Properties predicted by machine learning for materials that may not exist

ML-HSE06 predicts that Sr₁₅Cu₈MgIr₈O₄₈ (P1) has a predicted bandgap energy of 1.0 eV.

ML-r2SCAN gives CsBa₇H₄Au₈F₂₈ (C222) an enthalpy of formation of -2.5 eV per atom.

ML-r2SCAN gives a Ba₂Ca₁₁In₆Ga₂₉(011̄2) slab (P3̄m1) a r2SCAN-calculated adsorption energy E_ads for CO of -0.9 eV.

ML-r2SCAN gives NiBe2GaTe4 (I-4) (temperature: 300) an isotopically pure average lattice thermal conductivity at 300 K (r2SCAN, BTE) of 15 W/(m K).